Properties predicted by machine learning for known or invented materials (not first-principles results):

| Formula | Symmetry | Functional | Birefringence magnitude |
|---|---|---|---|
| monoclinic AlNb3O9 | P21 | ML-r²SCAN, of the electrons alone, at long wavelengths | 0.09 |
| Be2GeSiAs4 | I-4 | ML-HSE | 0.03 |
| hexagonal SrSb2O6 | P63/mcm | ML-r²SCAN | 0.16 |
| hexagonal Rb2Zr3O8 | P-62m | ML-r²SCAN and r²SCAN+rVV10 | 0.21 |
| Ca2Si3O8 | P21/m | ML-HSE | 0.02 |
| orthorhombic Li3GaS3 | Pnma | ML-HSE | 0.07 |
| rhombohedral Bi2MnAgO6 | R3 | ML-HSE | 0.16 |
| CsScS2 | R-3m | ML-r²SCAN and r²SCAN+rVV10 | 0.19 |
| orthorhombic BaIn2Sb4 | Pnma | ML-r²SCAN and r²SCAN+rVV10 | 0.71 |
| monoclinic RbGdTe2O8 | C2/c | ML-r²SCANh, of the electrons alone, at long wavelengths | 0.09 |
| rhombohedral GdZnSbO | R3 | ML-HSE | 0.26 |
| tetragonal MgBr | P42/mnm | ML-r²SCAN | 0.11 |
| rhombohedral SrNi(SeO4)2 | R-3 | ML-HSE | 0.05 |
| NaLi2MgSiB2As5 | P-1 | ML-r²SCANh, of the electrons alone, at long wavelengths | 0.51 |
| triclinic CdSr3Co4O12 | P1 | ML-r²SCAN+U and PBEsol+U | 0.89 |
| Ba2MnRh6O12 | R-3 | ML-r²SCAN+U and HSE06 | 0.26 |